Surrogate-model predictions

formula  theory  remark  work of separation [J/m²]
R-3m Bi(0001) on Pn-3m Cu2O(111)  estimated r2SCAN+rVV10  this method failed a lab check: work of separation  0.81
cubic LuPd (110)/orthorhombic Ca3AsN (100) interface  estimated r2SCAN+rVV10  this method failed a lab check: work of separation  1.3
tetragonal Hf2Ge (112)/trigonal SrMg2N2 (0001) interface  estimated r2SCAN+rVV10  this method failed a lab check: work of separation  2.12
cubic YSb (100)/tetragonal Ba2ZrS4 (001) interface  estimated r2SCAN+rVV10  this method failed a lab check: work of separation  0.61
K(110) on LaInO3(010) (orthorhombic perovskite structure)  estimated r2SCAN+rVV10  this method failed a lab check: a work of adhesion's change between two substrates  2.21
cubic NiSi2 (111)/orthorhombic SrSn (001) interface  estimated r2SCAN+rVV10  -  1.36
film of Bi (0001) on TiSi (001)  estimated r2SCAN+rVV10  this method has passed no lab check, and failed one on pairs that react  0.95
hexagonal Nb2GaC (0001)/cubic Rh (100) interface  estimated r2SCAN+rVV10  -  6.28
Pm-3n Nb3Ge(110) on Fd-3m MgCu2(100)  estimated r2SCAN+rVV10  -  3.6
tetragonal Nb5Te4 (110)/cubic ScS (100) interface  estimated r2SCAN+rVV10  -  0.67
film of Cr (110) on MoO2 (100)  estimated r2SCAN+rVV10  this method has passed no lab check, and failed one on pairs that react  2.84
cubic ZrO2 (110)/orthorhombic InOF (101) interface  estimated r2SCAN+rVV10  -  1.74
cubic TaC (100)/cubic LiGa (111) interface  estimated r2SCAN+rVV10  -  1.32
film of Pb (001) on LaScO3 (010)  estimated r2SCAN+rVV10  this method failed a lab check: a work of adhesion's change between two substrates  0.97
Immm Ti3B4(001) on Fm-3m LiI(100)  estimated r2SCAN+rVV10  this method failed a lab check: work of separation  0.64
orthorhombic MgGeN2 (010)/orthorhombic CdP2 (100) interface  estimated r2SCAN+rVV10  -  1.38
Pt(111) on LaAlO3(10−10) (rhombohedral perovskite structure)  estimated r2SCAN+rVV10  this method failed a lab check: a work of adhesion's change between two substrates  1.12
film of Ce (111) on Ta-terminated tungsten carbide-type TaN (10−11)  estimated r2SCAN+rVV10  this method has passed no lab check, and failed one on pairs that react  3.35
rhombohedral RbHoO2 (10-14)/cubic ThO2 (111) interface  estimated r2SCAN+rVV10  -  0.88
cubic Co2MnSn (110)/cubic BaSnO3 (110) interface  estimated r2SCAN+rVV10  this method failed a lab check: work of separation  2.22
R-3m Bi3Se4(0001) on P63/mmc PtSb(10-10)  estimated r2SCAN+rVV10  -  0.28
rhombohedral PtCoO2 (0001)/cubic HfW2 (100) interface  estimated r2SCAN+rVV10  -  6.8
C2/c ZrMo2O8(001) on R-3m NaTmS2(10-14)  estimated r2SCAN+rVV10  -  0.69
monoclinic Hf2Te (001)/cubic LuIr2 (100) interface  estimated r2SCAN+rVV10  -  2.4
cubic YbPd (110)/rhombohedral AlF3 (10-14) interface  estimated r2SCAN+rVV10  this method failed a lab check: work of separation  1.48
orthorhombic Ga (001)/tetragonal SnO2 (100) interface  estimated r2SCAN+rVV10  this method failed a lab check: work of separation  0.95
hexagonal Hf3Al3C5 (0001)/tetragonal BaCu2O2 (001) interface  estimated r2SCAN+rVV10  this method failed a lab check: work of separation  2.34
monoclinic HfZrO4 (10-2) [ferroelectric hafnia (210)]/trigonal GaPO4 (10-10) interface  estimated r2SCAN+rVV10  -  1.44
film of La (001) on Nb2C (01−12)  estimated r2SCAN+rVV10  this method has passed no lab check, and failed one on pairs that react  2.73
Pmn21 Cu3PSe4(010) on P63/mmc MgMoN2(0001)  estimated r2SCAN+rVV10  -  1.79
Fm-3m Li3Sb(111) on I-42d CuPN2(100)  estimated r2SCAN+rVV10  -  2.41
Pb(001) on Mo2N(101) (anti-anatase structure)  estimated r2SCAN+rVV10  this method has passed no lab check, and failed one on pairs that react  1.67